A fitted model's guesses (not calculations)

* PbTiO3–Ba0.5Ca0.5HfO3 heterointerface grown on SrSn0.5Ti0.5O3(001): an ML model of a dielectric-dependent hybrid with spin–orbit coupling (remark: this method failed a lab check) electron barrier from the first layer into the second 2.17 eV
* NaTaO3–Ba0.5Pb0.5TiO3 heterointerface grown on CaTiO3(001): an ML model of a dielectric-dependent hybrid with spin–orbit coupling (remark: this method failed a lab check) electron barrier from the first layer into the second -0.60 eV
* Ba0.5Pb0.5SnO3–SrHfO3 heterointerface grown on PbSnO3(001): an ML model of a dielectric-dependent hybrid with spin–orbit coupling (remark: this method failed a lab check) electron barrier from the first layer into the second 2.88 eV
* PbGeO3/KTa0.5Sb0.5O3 on Ca0.5Pb0.5SnO3(001): an ML model of a dielectric-dependent hybrid with spin–orbit coupling (remark: this method failed a lab check) electron barrier from the first layer into the second 2.80 eV